Surrogate-model predictions

surrogate r2SCAN+rVV10 gives a rhombohedral Sb(0001)/cubic LaZn(110) stack a work of separation of 1.27 J m⁻². surrogate r2SCAN+rVV10 gives a hexagonal BN(0001)/trigonal SnS₂(0001) stack a work of separation of 0.31 J m⁻². surrogate r2SCAN+rVV10 gives an orthorhombic Ta₅B₆(010)/cubic Si(111) stack (remark: this method failed a lab check: work of separation) a work of separation of 3.51 J m⁻². surrogate r2SCAN+rVV10 gives P-31c Ti6O(0001) on Fm-3m BaF2(111) (remark: this method failed a lab check: work of separation) a work of separation of 1.08 J m⁻².